Estimates for ideal, clean interfaces

Crystal	Functional	Remark	Work of separation [J/m^2]
hexagonal LiPd(101̄0)/tetragonal Ni₂B(110) stack	surrogate r²SCAN+rVV10	-	3.22
face-centered cubic Th(100)/tetragonal BaCu₂O₂(001) stack	surrogate r²SCAN+rVV10	this method failed a lab check: work of separation	2.32
orthorhombic PtGe₂(110)/tetragonal TiAl(101) stack	surrogate r²SCAN+rVV10	-	2.37
P42/nmc HfO2(100) on R-3m Sr3P2O8(01-12)	surrogate r²SCAN+rVV10	-	1.94
Ni(111) on a CdF₂(111) substrate	surrogate r²SCAN+rVV10	this method failed a lab check: a work of adhesion's change between two substrates	0.92
P-3m1 PtTe2(0001) on R-3m RbHoO2(0001)	surrogate r²SCAN+rVV10	this method failed a lab check: work of separation	0.3
cubic Rb₂S(110)/hexagonal ZnO(101̄0) stack	surrogate r²SCAN+rVV10	-	1.1
cubic ScSb(100)/olivine-type BeAl₂O₄(010) stack	surrogate r²SCAN+rVV10	this method failed a lab check: work of separation	0.93
body-centered cubic Nb(110)/cubic RbBr(100) stack	surrogate r²SCAN+rVV10	this method failed a lab check: work of separation	0.37
cubic YB₆(110)/CsCl-type ErMg(100) stack	surrogate r²SCAN+rVV10	-	3.54
C2/m Nb2Se(100) on P31c Ge3N4(10-10)	surrogate r²SCAN+rVV10	this method failed a lab check: work of separation	2.06
hexagonal Hf(0001)/cubic TiCoSb(110) stack	surrogate r²SCAN+rVV10	this method failed a lab check: work of separation	3.51
Fdd2 Y3Ge5(001) on I4/mmm Gd2BiO2(001)	surrogate r²SCAN+rVV10	-	1.95
tetragonal PdHg(110)/B2 NdZn(100) stack	surrogate r²SCAN+rVV10	-	2.52
cubic LuMg(110)/cubic K₂Pt(111) stack	surrogate r²SCAN+rVV10	this method failed a lab check: work of separation	1.69
P41212 Ti5Si4(001) on I4/m Nb4N5(100)	surrogate r²SCAN+rVV10	-	2.98
tetragonal Rb₂HgO₂(110)/cubic Si(110) stack	surrogate r²SCAN+rVV10	-	1.77
Pnma PtSi(011) on Fm-3m AgBr(111)	surrogate r²SCAN+rVV10	this method failed a lab check: work of separation	0.99
La(001) on a Ta-ended tungsten carbide-structured TaN(0001) substrate	surrogate r²SCAN+rVV10	this method has passed no lab check, and failed one on pairs that react	2.98
hexagonal VP(101̄0)/hexagonal Zn(0001) stack	surrogate r²SCAN+rVV10	-	1.39
cubic LaZn(110)/orthorhombic Na₂PtO₂(010) stack	surrogate r²SCAN+rVV10	this method failed a lab check: work of separation	1.37
face-centered cubic Pb(100)/cubic Mo₃Ge(100) stack	surrogate r²SCAN+rVV10	-	2.38
Ce(001) on an IrO₂(110) substrate	surrogate r²SCAN+rVV10	this method has passed no lab check, and failed one on pairs that react	5.55
hexagonal Mg(0001)/tetragonal YSi₂(001) stack	surrogate r²SCAN+rVV10	-	1.83